Surrogate-model predictions.

YTaN₃ [P1]; ML-r²SCAN with spin–orbit coupling; SOC-induced valence-band spin splitting 12.2 meV